Neural-network predictions for real and hypothetical materials

ML-r²SCAN run on Sr₄Si₈Ag₂IrRh in Amm2, no. 38 finished: ΔH_f = -0.51 eV/atom